Estimates, from a fitted model

For each compound: ML-estimated highest optical phonon frequency [cm⁻¹]; ML-estimated incompressibility [GPa]; ML-estimated Knoop hardness [GPa]; ML-estimated Debye temperature θ_D [K]; ML-estimated formation enthalpy [eV atom⁻¹]
LiFeAs2O7 = 989 71 5.7 460 -1.67
NiS1.41Se0.59 = 447 80 5.8 360 -0.40
Rb4Li3Cd3Si2As7 = 428 34 2.96 230 -0.55
WCrI6 = 253 17 1.42 130 -0.39
CaHfF6 = 629 45 2.50 300 -4.10
LiAl(NH2)4 = 3412 27 2.67 500 -0.52
PrHfS3 = 344 90 3.96 280 -2.11
BaIr0.35Rh0.65O3 = 683 120 7.6 310 -1.91